Neural-network predictions for known or invented materials (not first-principles results)

We ran ML-r²SCAN with HSE06's shift on amorphous Si87Fe13 oxynitride with 14% N (remark: a learned potential made the glass; this method failed a lab check) and found that its predicted Tauc bandgap Eg is 4.7 eV.

When amorphous Hf53La38Si9 oxynitride with 15% N is calculated with ML-r²SCAN with HSE06's shift (remark: a learned potential made the glass; this method failed a lab check), the predicted Tauc bandgap Eg is 4.1 eV.

We ran ML-r²SCAN with HSE06's shift on amorphous In23S13As11Se53 (remark: a learned potential made the glass; this method failed a lab check) and found that its predicted Tauc bandgap Eg is 1.6 eV.

When amorphous 89.5HfO2–6.1Al2O3–4.4Ta2O5 (mol%) is calculated with ML-r²SCAN with HSE06's shift (remark: a learned potential made the glass; this method failed a lab check), the predicted Tauc bandgap Eg is 5.2 eV.

We ran ML-r²SCAN with HSE06's shift on amorphous 72.6SiO2–14.6Al2O3–8.9Na2O–3.8B2O3 (mol%) (remark: a learned potential made the glass; this method failed a lab check) and found that its predicted Tauc bandgap Eg is 6.7 eV.

When amorphous Sn72Sb15Ge10Si3 oxide is calculated with ML-r²SCAN with HSE06's shift (remark: a learned potential made the glass; this method failed a lab check), the predicted Tauc bandgap Eg is 2.4 eV.

We ran ML-r²SCAN with HSE06's shift on amorphous 76.5SiO2–16La2O3–7.4Al2O3 (mol%) (remark: a learned potential made the glass; this method failed a lab check) and found that its predicted Tauc bandgap Eg is 6.6 eV.

We ran ML-r²SCAN with HSE06's shift on a-Zr23S64Te13 (remark: a learned potential made the glass; this method failed a lab check) and found that its predicted Tauc bandgap Eg is 1.6 eV.